Surrogate-model predictions

According to ML-predicted DFT-HSE06, the Mo–Na complex (MoZn–NaZn) in B4 zinc oxide has a pairing energy for Mo_Zn^3+ + Na_Zn^1- → (Mo_Zn–Na_Zn)^2+ (isolated defects minus complex) of 1.38 eV.